ML estimates:

According to an ML model of a dielectric-dependent hybrid + SOC, the KTaO3/PbGe0.25Ti0.75O3 heterojunction (substrate: LaAl0.5Ga0.5O3(001)) (remark: this method failed a lab check) has a ΔE_v (KTaO3 relative to PbTi0.75Ge0.25O3) of -1.44 eV.
According to ML-r2SCAN+rVV10, amorphous Pb58La22Sb20 oxide (remark: a learned potential made the glass) has an E-modulus of 39.2 GPa.
According to ML-r2SCAN+rVV10, Na3Mn4InBr12 (sodium manganese indium bromide) (space group R3) has a bulk modulus B of 25.5 GPa.
At the ML-r2SCAN+rVV10 level, the Ir(001)/LiCl(001) (rock salt structure) interface (remark: this method failed a lab check) shows a work of separation of 0.58 J m-2.
According to ML-r2SCAN+rVV10, the (021) face of CsScCdTe3 (cesium scandium cadmium telluride) (space group Cmcm) (from the bulk band edges) has a valence band maximum below the vacuum level of 4.29 eV.
According to ML-r2SCAN+rVV10 with HSE06 band edges, cubic CdS(110)/orthorhombic Pb3O4(110) has a ΔE_v (CdS relative to Pb3O4) of -0.10 eV.
According to ML-r2SCAN+rVV10, glassy Si0.83B0.17O0.9N0.68 (remark: a learned potential made the glass) has a formation energy of -1.98 eV per atom.
According to ML-r2SCAN with HSE06's shift, glassy Se36S29As21Si14 (remark: a learned potential made the glass; this method failed a lab check) has an estimated optical band gap (Tauc) of 2.01 eV.